| Crystal | Symmetry | Case | Method | Remark | Result |
|---|---|---|---|---|---|
| ordered CaMgGe0.5Si0.5 | P4mm | Li(Mg) | ML-DD-RSH-CAM | further charges may be stable | transition level above valence band (0/-1) 0.00 eV |
| Zr2LiSb4S | P2 | - | ML-r2SCAN meta-GGA | - | estimated band gap 0.00 eV |
| IGZO (ZnInGaO4) | R3m | O(i) | ML-DD-RSH-CAM | further charges may be stable | transition level above valence band (+1/0) 2.15 eV |
| Ir contact on AlN(0001) | - | - | ML-r2SCAN meta-GGA | - | interface energy 2.60 J/m² |
| ZrGe2 contact on GaSb(110) | - | - | ML-r2SCAN meta-GGA | - | interface energy 0.73 J/m² |
| Ga9Ir4Ti11 | Cmmm | - | ML-DFT (PBEsol) | - | bulk modulus 155 GPa |
| 2L-TiNbS4 | - | - | ML-r2SCAN+rVV10 | this method failed a lab check | work of separation 0.349 J/m² |
| Ni3Sb on AlGaAs2(001) | - | - | ML-r2SCAN with HSE06 band edges | this method failed a lab check | electron barrier 0.94 eV |
| Ti0.33Zr0.32Hf0.28Ta0.07O2.035 glass | - | - | ML-r2SCAN+rVV10 | a learned potential made the glass | density 6.38 g/cm³ |
| InIr6Ti5 | Immm | - | ML-r2SCAN meta-GGA | - | plasma frequency 3.34 eV |
| IrLiNa2F6 | R3 | - | ML-r2SCAN meta-GGA | - | energy of formation -2.49 eV/atom |
| Si0.57Ti0.27Ca0.16O1.84 glass | - | - | ML-r2SCAN+rVV10 | a learned potential made the glass | density 2.77 g/cm³ |